Estimates for ideal, clean interfaces

With ML-estimated r2SCAN+rVV10, we obtain for a film of TaB(010) on Ta5B6(111) a work of separation W_sep of 5.82 J/m2.
With ML-estimated r2SCAN+rVV10, we obtain for a film of PrN(100) on InAs(110) a work of separation W_sep of 0.64 J/m2.
Calculations on a film of AgCl(100) on BaSb2O6(10-12) with ML-estimated r2SCAN+rVV10 yield a work of separation W_sep of 0.7 J/m2.
Calculations on a film of BaSrTi2O6(100) [perovskite (110)] on Sb2Se3(100) with ML-estimated r2SCAN+rVV10 yield a work of separation W_sep of 0.46 J/m2.
Calculations on a film of PrH2(110) on WC(10-11) with ML-estimated r2SCAN+rVV10 yield a work of separation W_sep of 2.75 J/m2.
Calculations on a film of LaB6(111) on Sb(0001) with ML-estimated r2SCAN+rVV10 yield a work of separation W_sep of 0.59 J/m2.
With ML-estimated r2SCAN+rVV10, we obtain for a film of AlAs(100) on AgIn5Se8(001) a work of separation W_sep of 1.27 J/m2.
Calculations on a film of LaTe(100) on V5Si3(100) with ML-estimated r2SCAN+rVV10 yield a work of separation W_sep of 2.36 J/m2.
Calculations on a film of Nb6C5(110) on Co2Si(101) with ML-estimated r2SCAN+rVV10 yield a work of separation W_sep of 4.45 J/m2.
With ML-estimated r2SCAN+rVV10, we obtain for a film of Sn(101) on Sr2TiO4(110) (remark: this method failed a lab check: work of separation) a work of separation W_sep of 0.58 J/m2.
Calculations on Pd(001)/CaWO4(112) (scheelite structure) with ML-estimated r2SCAN+rVV10 (remark: this method failed a lab check: a work of adhesion's change between two substrates) yield a work of separation W_sep of 0.87 J/m2.
With ML-estimated r2SCAN+rVV10, we obtain for a film of TbHg(110) on Na(110) a work of separation W_sep of 1.06 J/m2.
Calculations on a film of TiSi2(001) (Fddd) on RbLuSe2(10-14) with ML-estimated r2SCAN+rVV10 (remark: this method failed a lab check: work of separation) yield a work of separation W_sep of 0.91 J/m2.
Calculations on a film of PtGe2(010) on NdGa2(10-12) with ML-estimated r2SCAN+rVV10 yield a work of separation W_sep of 2.24 J/m2.
Calculations on a film of ZnTe(111)A on hexagonal CdS(0001)A with ML-estimated r2SCAN+rVV10 yield a work of separation W_sep of 1.32 J/m2.
Calculations on a film of orthorhombic CsPbBr3(010) on Sr3Sn2O7(100) with ML-estimated r2SCAN+rVV10 yield a work of separation W_sep of 0.83 J/m2.
Calculations on a film of RuP2(101) on orthorhombic SrZrO3(010) with ML-estimated r2SCAN+rVV10 yield a work of separation W_sep of 1.66 J/m2.
Calculations on P42/mnm MgF2(100) on R-3m SmSI(0001) with ML-estimated r2SCAN+rVV10 yield a work of separation W_sep of 0.18 J/m2.
With ML-estimated r2SCAN+rVV10, we obtain for a film of SrGa4(112) on Co2FeAl(100) a work of separation W_sep of 3.41 J/m2.
Calculations on a film of YRh2(100) on Sr3SnO(100) with ML-estimated r2SCAN+rVV10 yield a work of separation W_sep of 2.52 J/m2.
With ML-estimated r2SCAN+rVV10, we obtain for a film of TiSi2(001) (Fddd) on Li3Sb(111) (remark: this method failed a lab check: work of separation) a work of separation W_sep of 1.31 J/m2.
With ML-estimated r2SCAN+rVV10, we obtain for a film of hexagonal CdSe(0001)A on CaAgAs(10-10) a work of separation W_sep of 1.05 J/m2.
Calculations on a film of IrGe4(0001) on LaCu2(0001) with ML-estimated r2SCAN+rVV10 yield a work of separation W_sep of 2.41 J/m2.
With ML-estimated r2SCAN+rVV10, we obtain for a film of BaAg5(10-10) on Fe(110) a work of separation W_sep of 2.39 J/m2.
With ML-estimated r2SCAN+rVV10, we obtain for P-3m1 TiSe2(0001) on Fm-3m CoSi2(111) a work of separation W_sep of 0.57 J/m2.
Calculations on Pn-3m Ag2O(100) on P-3m1 ThCu2P2(0001) with ML-estimated r2SCAN+rVV10 yield a work of separation W_sep of 1.45 J/m2.
With ML-estimated r2SCAN+rVV10, we obtain for a film of SrP(10-10) on Sc2Te3(001) a work of separation W_sep of 0.94 J/m2.
With ML-estimated r2SCAN+rVV10, we obtain for a film of Nb5N6(10-10) on Cu(110) a work of separation W_sep of 3.02 J/m2.
With ML-estimated r2SCAN+rVV10, we obtain for TiAl(101)/B-ended MgB2(10−14) (aluminium diboride structure) (remark: this method has passed no lab check, and failed one on pairs that react) a work of separation W_sep of 2.64 J/m2.
With ML-estimated r2SCAN+rVV10, we obtain for a film of Cu2SnTe3(121) on TiAl3(112) a work of separation W_sep of 1.48 J/m2.
With ML-estimated r2SCAN+rVV10, we obtain for a film of MnPt(001) on Ca(111) a work of separation W_sep of 2.8 J/m2.
Calculations on a film of Hf(0001) on InI(010) with ML-estimated r2SCAN+rVV10 (remark: this method failed a lab check: work of separation) yield a work of separation W_sep of 1.64 J/m2.